Compound & Functional & Remark & Electron injection barrier [eV] \\
\hline
a-La$_{0.8}$Zr$_{0.2}$O$_{1.6}$/MoSe$_2$ monolayer interface & ML-r2SCAN with hybrid band edges & a learned potential made the glass; this method failed a lab check & 3.30 \\
a-Hf$_{0.6}$Ta$_{0.4}$O$_{2.2}$/InSb interface & ML-r2SCAN with hybrid band edges & a learned potential made the glass; this method failed a lab check & 2.81 \\
a-Lu$_{0.7}$Zr$_{0.3}$O$_{1.65}$/Ge interface & ML-r2SCAN with hybrid band edges & a learned potential made the glass; this method failed a lab check & 2.73 \\
amorphous Tm0.7Ca0.3O1.35 on GaN & ML-r2SCAN with hybrid band edges & a learned potential made the glass; this method failed a lab check; 4f levels left out & 1.39 \\
amorphous Si0.6Al0.4O1.8 on monolayer MoS2 & ML-r2SCAN with hybrid band edges & a learned potential made the glass; this method failed a lab check & 2.74 \\
a-Ti$_{0.8}$P$_{0.2}$O$_{2.1}$/SiGe interface & ML-r2SCAN with hybrid band edges & a learned potential made the glass; this method failed a lab check & 0.75 \\
a-BTaO$_4$/MoSe$_2$ monolayer interface & ML-r2SCAN with hybrid band edges & a learned potential made the glass; this method failed a lab check & 0.89 \\
amorphous SiBaO3 on GaN & ML-r2SCAN with hybrid band edges & a learned potential made the glass; this method failed a lab check & 2.34 \\